Li2Ru4Ge3 (space group P-43n) by ML-r2SCAN+rVV10 -> predicted energy gap 0.00 eV
HfCuIrZn (space group F-43m) by ML-r2SCAN -> predicted energy gap 0.00 eV
Sr3Mg2Ga9 (space group Immm) by ML-r2SCAN -> predicted energy gap 0.00 eV
PdCo4Hf (space group F-43m, cubic) by ML-r2SCAN -> predicted energy gap 0.00 eV
Ca7As3N2 (space group Cmmm, orthorhombic) by ML-r2SCAN+rVV10 -> predicted energy gap 0.00 eV
Ba2SiPt3Al4 (space group P-4m2, tetragonal) by ML-r2SCAN -> predicted energy gap 0.00 eV
SrFe4V2O12 (space group P63/mmc) by ML-r2SCAN+U -> predicted energy gap 2.10 eV
ScAuTe3 (space group P2/m, monoclinic) by ML-r2SCAN+rVV10 -> predicted energy gap 0.00 eV